Learned estimates of DFT results:

* Ru2Re6S11 (space group No. 167), (01-12) facet: ML-DFT-r2SCAN surface energy σ 0.82 J/m²
* LaTm8Al4 (space group No. 139), (1 1 2) facet: ML-DFT-r2SCAN surface energy σ 1.22 J/m²